Predictions of a model fitted to DFT

ScAs(100)/TiO₂(112) (I4₁/amd); ML-r2SCAN+rVV10 with HSE06 band edges (remark: this method failed a lab check); Schottky barrier Φ_n 0.21 eV
BaMg2N2 (Pnma), (102) surface; ML-DFT (r2SCAN); surface energy 0.84 J/m^2
glassy Hf₀.₃₁La₀.₃₁Ta₀.₂₂Si₀.₁₆O₁.₉₅₅; ML-DFT (r2SCAN) (remark: a learned potential made the glass); dielectric constant κ (static) 17.7
PbTiO₃/Bi₀.₅La₀.₅LuO₃ heterojunction on BaSn₀.₂₅Ti₀.₇₅O₃(001); an ML model of a dielectric-dependent hybrid+SOC (remark: this method failed a lab check); hole barrier from PbTiO₃ into La₀.₅Bi₀.₅LuO₃ 0.02 eV
monoclinic MgAl₄Cd₂B₂Se₁₂(001) (P2₁/m, monoclinic), from the bulk band edges; ML-hybrid DFT (HSE06); ionisation energy 6.56 eV
orthorhombic Li₂BC₅(021) (Cmcm, orthorhombic); ML-DFT-PBEsol; work function 3.55 eV
cubic Cs₂AgYCl₆ (Fm3̄m, cubic); ML-r2SCAN+rVV10; effective hole mass 1.20 m_e
triclinic CrSiO₅ (P1, triclinic); ML-r2SCAN+U+rVV10; predicted bandgap energy 2.08 eV
ML WSe₂/Ru(101̄1) interface; ML-r2SCAN+rVV10 with HSE06 band edges (remark: this method failed a lab check); Schottky barrier Φ_n 0.87 eV
hexagonal La₅Ge₃N (P6₃/mcm, hexagonal); ML-DFT (r2SCAN); Drude plasma frequency 0.46 eV
orthorhombic Mg₆Ir₅Cu (Immm, orthorhombic); ML-DFT (r2SCAN); compression modulus 143 GPa
SbCuSnAs4 (Imma); ML-hybrid DFT (HSE06); predicted bandgap energy 0.00 eV
orthorhombic CsFeAlP₃O₁₁ (Pnma, orthorhombic); ML-hybrid DFT (HSE06); predicted bandgap energy 4.19 eV
InVO2(TeO3)2 (Cmc21), Mg on In's site; ML-DD-RSH-CAM (remark: further charges may be stable); acceptor ionization energy (0/-) 1.30 eV
monoclinic Sm₂SiO₅ (P2₁/c, monoclinic); ML-DFT (r2SCAN) (remark: without LO-TO splitting); highest phonon wavenumber at q = 0 (without LO–TO splitting) 1019 cm-1
SrHf₀.₅Zr₀.₅O₃/LaScO₃ heterojunction on CaZrO₃(001); an ML model of a dielectric-dependent hybrid+SOC (remark: this method failed a lab check); electron barrier from SrZr₀.₅Hf₀.₅O₃ into LaScO₃ 0.63 eV